Estimated by a model fitted to DFT

wurtzite aluminum nitride (No. 186), S_N–O_i complex by surrogate DFT-HSE06 (remark: shallow levels aren't counted) -> (+/−) level relative to the valence band maximum 2.49 eV